| Crystal | Functional | Remark | ΔEf [eV per atom] |
|---|---|---|---|
| GeSbTe glass (atomic ratio Ge:Sb:Te = 11:50:39) | ML-r²SCAN+rVV10 | a learned potential made the glass | 0.07 |
| Al21.5La9.2Ti7.7O61.5 glass | ML-r²SCAN+rVV10 | a learned potential made the glass | -3.41 |
| Si28.1B11.5O34.4N26 glass | ML-r²SCAN+rVV10 | a learned potential made the glass | -1.96 |
| La24.3Si9.7Ti3.4O62.6 glass | ML-r²SCAN+rVV10 | a learned potential made the glass | -3.57 |